Properties predicted by machine learning for materials that may not exist.

With ML-r²SCAN, we obtain for amorphous SiO2/HfO2 with a mixed-oxide dipole layer (50% Ga, 50% Lu) (remark: a learned potential made the glass; this method failed a lab check; the HfO2 is largely crystalline) a threshold shift of -0.078 V.

Calculations on amorphous SiO2/HfO2 with a mixed-oxide dipole layer (75% Zr, 25% W) with ML-r²SCAN (remark: a learned potential made the glass; this method failed a lab check; the HfO2 is largely crystalline) yield a threshold shift of -0.124 V.

With ML-r²SCAN, we obtain for amorphous SiO2/HfO2 with a mixed-oxide dipole layer (75% Pm, 25% Mg) (remark: a learned potential made the glass; this method failed a lab check; the HfO2 is largely crystalline) a threshold shift of -0.521 V.

With ML-r²SCAN, we obtain for amorphous SiO2/HfO2 with an oxide layer of 75% Ca and 25% Ag (remark: a learned potential made the glass; this method failed a lab check; the HfO2 is largely crystalline) a threshold shift of -1.034 V.

With ML-r²SCAN, we obtain for amorphous SiO2/HfO2 with a mixed-oxide dipole layer (75% Ga, 25% Sr) (remark: a learned potential made the glass; this method failed a lab check; the HfO2 is largely crystalline) a threshold shift of -0.316 V.

Calculations on amorphous SiO2/HfO2 with a mixed-oxide dipole layer (50% Ce, 50% Cs) with ML-r²SCAN (remark: a learned potential made the glass; this method failed a lab check; the HfO2 is largely crystalline) yield a threshold shift of -1.010 V.

With ML-r²SCAN, we obtain for amorphous SiO2/HfO2 with a mixed-oxide dipole layer (75% Ho, 25% B) (remark: a learned potential made the glass; this method failed a lab check; the HfO2 is largely crystalline) a threshold shift of -0.279 V.

Calculations on amorphous SiO2/HfO2 with an oxide layer of 50% Al and 50% Ti with ML-r²SCAN (remark: a learned potential made the glass; this method failed a lab check; the HfO2 is largely crystalline) yield a threshold shift of 0.081 V.